Rough figures, taken from calculations and perturbed at random.

The pairing energy for neutral pair from neutral constituents (> 0 is attractive) that approximate hybrid DFT (HSE06) assigns to a complex of boron incorporated on the magnesium sublattice and boron incorporated on the magnesium sublattice in cubic MgO (Fm-3m, No. 225) is 4.3 eV.
System: a complex of tin incorporated on the gallium sublattice and silicon incorporated on the gallium sublattice in beta-Ga2O3; functional: approximate hybrid DFT (HSE06); pairing energy for neutral pair from neutral constituents (> 0 is attractive): -0.37 eV.
We report the approximate hybrid DFT (HSE06) pairing energy for neutral pair from neutral constituents (> 0 is attractive) for a complex of carbon incorporated on the nitrogen sublattice and carbon incorporated on the gallium sublattice in wurtzite GaN (P63mc, No. 186) as about 3.75 eV.
For C on Al's site next to interstitial O in alpha-Al2O3 (R-3c), we find the approximate hybrid DFT (HSE06) pairing energy for neutral pair from neutral constituents (> 0 is attractive) to be about 2.72 eV.
With approximate hybrid DFT (HSE06), the pairing energy for neutral pair from neutral constituents (> 0 is attractive) for a complex of oxygen incorporated on the fluorine sublattice and oxygen incorporated on the fluorine sublattice in fluorite CaF2 is 1.86 eV.
The approximate hybrid DFT (HSE06) functional places the pairing energy for neutral pair from neutral constituents (> 0 is attractive) for a complex of nitrogen on the oxygen site and fluorine incorporated on the oxygen sublattice in sinoite (Si2N2O) (remark: the host may rearrange around F_O(0)) at about 3.19 eV.
According to approximate hybrid DFT (HSE06), the pairing energy for neutral pair from neutral constituents (> 0 is attractive) for a complex of the oxygen vacancy and scandium incorporated on the hafnium sublattice in polar orthorhombic HfO2 (Pca21, No. 29) equals 3.64 eV.
We consider a complex of an interstitial cobalt atom and an aluminum substitutional in diamond cubic Si, for which the approximate hybrid DFT (HSE06) pairing energy for neutral pair from neutral constituents (> 0 is attractive) is about 1.47 eV.
Approximate hybrid DFT (HSE06) predicts the pairing energy for neutral pair from neutral constituents (> 0 is attractive) for a complex of oxygen incorporated on the nitrogen sublattice and germanium incorporated on the silicon sublattice in beta-Si3N4 (P63/m, No. 176) (remark: the host may rearrange around O_N(0)) to be 1.58 eV.
Approximate hybrid DFT (HSE06) | a complex of silicon incorporated on the gallium sublattice and lithium incorporated on the zinc sublattice in monoclinic InGaZnO4 (P2/m, No. 10, ordered mixed crystal) | pairing energy for neutral pair from neutral constituents (> 0 is attractive) | 3.05 eV
Evaluating the pairing energy for neutral pair from neutral constituents (> 0 is attractive) for a complex of tungsten incorporated on the molybdenum sublattice and carbon incorporated on the sulfur sublattice in 2H-MoS2 (P63/mmc, No. 194) with approximate hybrid DFT (HSE06) gives -0.4 eV.
Checked the approximate hybrid DFT (HSE06) pairing energy for neutral pair from neutral constituents (> 0 is attractive) for a complex of oxygen incorporated on the fluorine sublattice and oxygen incorporated on the fluorine sublattice in α-CaF2 and got 1.53 eV.
Density functional theory with approximate hybrid DFT (HSE06) puts the pairing energy for neutral pair from neutral constituents (> 0 is attractive) for a complex of silicon on the carbon site and chlorine incorporated on the carbon sublattice in 4H-SiC (P63mc, No. 186) at 0.11 eV.
If you need the pairing energy for neutral pair from neutral constituents (> 0 is attractive) for a complex of the silicon vacancy and the nitrogen vacancy in sinoite (Si2N2O) (remark: v_N–v_Si can rearrange into a lower defect; v_N(0) can rearrange into a lower defect; v_N can rearrange into a lower defect; v_Si can rearrange into a lower defect), approximate hybrid DFT (HSE06) gives 4.67 eV.
